Estimates for ideal, clean interfaces

1. Hf(0001)/CeO<sub>2</sub>(111) (fluorite type) interface: ML-estimated r2SCAN+rVV10 (remark: this method failed a lab check: a work of adhesion's change between two substrates) work of separation 3.42 J/m²
2. Fm-3m RbBr(100) on P42/nmc ZrO2(001): ML-estimated r2SCAN+rVV10 work of separation 0.42 J/m²
3. orthorhombic IrSi(101) deposited on orthorhombic YSi(001): ML-estimated r2SCAN+rVV10 work of separation 2.55 J/m²
4. tetragonal V<sub>3</sub>S(101) deposited on tetragonal RuO<sub>2</sub>(101): ML-estimated r2SCAN+rVV10 work of separation 4.39 J/m²
5. tetragonal CrO<sub>2</sub>(100) deposited on cubic Cu<sub>3</sub>Au(110): ML-estimated r2SCAN+rVV10 work of separation 1.95 J/m²
6. cubic Cu(100) deposited on cubic BeSe(111)A: ML-estimated r2SCAN+rVV10 (remark: this method failed a lab check: work of separation) work of separation 1.28 J/m²
7. P-31m CdAs2O6(10-12) on P2/c MgWO4(010): ML-estimated r2SCAN+rVV10 work of separation 0.98 J/m²
8. tetragonal InGaP<sub>2</sub>(001) [zincblende (100)] deposited on cubic LiBr(110): ML-estimated r2SCAN+rVV10 work of separation 0.38 J/m²
9. cubic KI(100) deposited on tetragonal Cu<sub>2</sub>CdSiTe<sub>4</sub>(110): ML-estimated r2SCAN+rVV10 work of separation 0.26 J/m²
10. Im-3m W(110) on Fdd2 PdF4(010): ML-estimated r2SCAN+rVV10 (remark: this method failed a lab check: work of separation) work of separation 5.92 J/m²
11. tetragonal RuO<sub>2</sub>(110) deposited on tetragonal HgCdTe<sub>2</sub>(100) [zincblende (110)]: ML-estimated r2SCAN+rVV10 (remark: this method failed a lab check: work of separation) work of separation 0.99 J/m²
12. cubic YPd<sub>3</sub>(110) deposited on cubic MgAg(111): ML-estimated r2SCAN+rVV10 work of separation 3.29 J/m²
13. cubic Nb<sub>3</sub>Ge(111) deposited on trigonal MgCl<sub>2</sub>(0001): ML-estimated r2SCAN+rVV10 (remark: this method failed a lab check: work of separation) work of separation 0.46 J/m²
14. cubic FeNi<sub>3</sub>(111) deposited on cubic ZnTe(111)A: ML-estimated r2SCAN+rVV10 (remark: this method failed a lab check: work of separation) work of separation 1.63 J/m²
15. cubic ScSe(100) deposited on orthorhombic K<sub>2</sub>SO<sub>4</sub>(001): ML-estimated r2SCAN+rVV10 (remark: this method failed a lab check: work of separation) work of separation 0.33 J/m²
16. orthorhombic Si<sub>2</sub>N<sub>2</sub>O(010) deposited on orthorhombic Ca<sub>2</sub>Ge(100): ML-estimated r2SCAN+rVV10 work of separation 2.5 J/m²